| Crystal | Symmetry | Theory | Plasma energy [eV] |
|---|---|---|---|
| Ca19IrPd6Rh3 | R3m | ML-DFT-r2SCAN | 2.0 |
| Mg2AgZn3 | Fmmm | ML-DFT-r2SCAN | 7.1 |
| SrZr5Pd6 | Immm | ML-DFT-r2SCAN | 3.2 |
| SrCa3Au | Cm | ML-DFT-r2SCAN | 2.4 |
| Zn8AsP3Co4 | R-3m | ML-DFT-r2SCAN | 2.7 |
| Ta8CN7 | Fm-3m | ML-DFT-r2SCAN | 8.0 |
| KAg2In3 | Cmcm | ML-DFT-r2SCAN | 3.2 |
| Mg5Ni6Bi | Cmmm | ML-DFT-r2SCAN | 4.4 |
| FePt6Ru2 | P4_2/mnm | ML-DFT-r2SCAN | 4.1 |
| Y5RuIr4 | P4/mmm | ML-DFT-r2SCAN | 4.4 |
| Ag2Pt4CuPb3 | P-4m2 | ML-DFT-r2SCAN | 4.8 |
| Ga3Ag11 | Immm | ML-DFT-r2SCAN | 6.5 |
| TiTaC | R3m | ML-DFT-r2SCAN | 3.5 |
| LaPt2Si3 | I4/mmm | ML-DFT-r2SCAN | 4.0 |
| Nb2GeGa | Cm | ML-DFT-r2SCAN | 3.5 |
| RbMn2Zn28Cu2 | P-3m1 | ML-DFT-r2SCAN | 4.1 |
| ScTiNiAu | R-3 | ML-DFT-r2SCAN | 2.5 |
| LiMgAu2Sn2 | P-4m2 | ML-DFT-r2SCAN | 6.4 |
| CaTlZn2SnPt | P-62m | ML-DFT-r2SCAN | 4.7 |
| Mg5Ti3Ge4AsOs5 | I4/mmm | ML-DFT-r2SCAN | 2.7 |
| CaMgPd2Ge2 | P-3m1 | ML-DFT-r2SCAN | 5.7 |
| Pu5Pd2Zn | I4/mcm | ML-DFT-r2SCAN | 1.7 |
| HfRh5Ge | P4/mmm | ML-DFT-r2SCAN | 4.9 |
| Fe7AlSn2As2 | I4/mmm | ML-DFT-r2SCAN | 3.7 |